Values estimated by a neural network for real and hypothetical materials.

ML-r2SCAN gives HNa₂P₃ (P1̄, No. 2) an effective mass of holes of 1.45 mₑ.

ML-r2SCAN gives an amorphous SiO₂/HfO₂ gate stack with 75% Ti–25% Nd oxide dipole layer (remark: a learned potential made the glass; this method failed a lab check; the HfO2 is largely crystalline) a Vt shift of -0.186 V.

ML-r2SCAN on a learned potential's paths predicts that Pt diffusion via vacancies in AgPt₃ (P4/nmm, No. 129) (path: the easiest) has a migration barrier of 1.34 eV.

ML-r2SCAN gives the (110) surface of K2SiH6 (Fm-3m) an ionization energy of 4.68 eV.